This document contains no calculations or measurements, only machine-learned estimates of what each named method would give. Some random noise has been added.

The estimated hybrid DFT (HSE06) functional places the Eb (neutral defects, isolated defects minus complex) for Cr on Si's site next to interstitial Hf in diamond cubic Si (Fd-3m) at 2.4 eV.
The entry for As on C's site next to In on Si's site in 4H-SiC (P63mc) records the estimated hybrid DFT (HSE06) association energy (neutral defects, positive if bound) as 2.3 eV.
With the estimated r²SCAN+rVV10 functional, the interfacial work of separation for SiO2(101) (α-cristobalite structure) covered first with Si at a coverage of 0.12 ML and then with Co(0001) (remark: this method failed a lab check: a work of adhesion's change between two substrates) works out to 0.4 J m⁻².
In estimated DFT (r2SCAN), the interfacial segregation energy (energy at the preferred interface site, taking the semiconductor interior as zero) associated with Ga occupying one Si site in the interfacial region of ScNi/Si(001) (remark: an idealized interface) is about -0.8 eV.
Method: estimated r²SCAN+rVV10; property: relaxed separation work (lower of the values for leaving the impurity on the film or on the substrate); structure: Pt(111) bonded to Nb2O5(111) (B-type pentoxide structure) with B at 7.9 atoms per nm² in between (remark: this method failed a lab check: a work of adhesion's change between two substrates); value: 1.84 J m⁻².
Going by estimated r²SCAN+rVV10, the interfacial work of separation (both surfaces relaxed, impurity retained by the one that binds it more strongly) for an overlayer of TiN(001) on CaF2(110) (fluorite structure) with a sheet density of 8.4e14 Cl atoms per cm² at the buried interface (remark: this method failed a lab check: a work of adhesion's change between two substrates) should be about 0.5 J m⁻².
Evaluating the relaxed work of separation (impurity left on the energetically preferred surface) for the Al(001)/B-ended AlB2(0001) (aluminium diboride structure) interface with N at 1/4 monolayer coverage (remark: not checked against measurements) with estimated DFT (r2SCAN) gives about 1.96 J m⁻².
Estimated E$_{bind}$ (energy cost of separating the pair) for neutral defects for the yttrium–palladium complex (Y$_\text{C}$–Pd$_\text{C}$) in diamond (carbon) (estimated hybrid DFT (HSE06)): 2.0 eV.
The estimated hybrid DFT (HSE06) binding energy (positive if they attract) (between neutral defects) for a substitutional nickel impurity at the silicon site complexed with a substitutional zirconium impurity at the hafnium site (Ni$_\text{Si}$–Zr$_\text{Hf}$) in HfSiO$_4$ (hafnium silicate) (I4$_1$/amd) is 0.6 eV.
Within estimated DFT (r2SCAN), the interface segregation energy (lowest-energy interface site minus semiconductor bulk site) for a single Mg atom replacing Si at the Si(001) face beneath a layer of WGe2 (remark: an idealized interface) comes to about -3.35 eV.
With estimated DFT (r2SCAN), the interfacial segregation energy (energy at the preferred interface site, taking the semiconductor interior as zero) for the Sb_Si substitutional defect at the buried interface of Hf-covered Si(110) (remark: an idealized interface) is -1.1 eV.
The estimated DFT (r2SCAN) prediction for the segregation energy (final minus initial energy as the dopant leaves the semiconductor interior for the best interface site) of Zr at an interstitial site at the buried interface of a-HfO2-covered Ge(001) (remark: an idealized interface; a learned potential made the glass) is -4.9 eV.
Checked the estimated r²SCAN+rVV10 relaxed separation work (lower of the values for leaving the impurity on the film or on the substrate) for the Sn(100)/Al-ended V2AlC(0001) (211 MAX structure) stack with 1.17 ML of C between the layers (remark: this method has passed no lab check, and failed one on pairs that react) and got about 0.6 J m⁻².
Property: E$_b$ (neutral pair from neutral constituents, energy cost of separating the pair); system: a Zr–Zn defect pair (Zr$_{Ga}$–Zn$_{i}$) in wurtzite GaN; estimated hybrid DFT (HSE06) value: about 0.5 eV.
